Machine-learning estimates, not calculations

compound  method  interfacial work of separation [J/m²]
Pa-3 PdSb2(111) on top of Pm-3m ErMg(111)  ML-estimated r²SCAN+rVV10  3.18
Pm-3m LaPd3(100) on top of I4/mmm NbGa3(001)  ML-estimated r²SCAN+rVV10  3.49